Crystal	Space group	Case	Functional	Remark	Result
Ir	Fm3̄m, #225	isolated Sn impurity	ML-DFT (r2SCAN)	-	ΔH_sol (elemental solute reference) 0.57 eV
CuN₂O₇	P2₁, #4	-	ML-hybrid DFT (HSE06)	-	high-frequency dielectric constant ε_∞ 3.32
BaLaAuTe3	P21/m	-	ML-r²SCAN+rVV10	-	hole eff. mass 0.62 mₑ
single-layer MoSSe (Se side down)/Cd(101̄0)	-	-	ML-r²SCAN+rVV10 with HSE06 band edges	this method failed a lab check	electron Schottky barrier 0.68 eV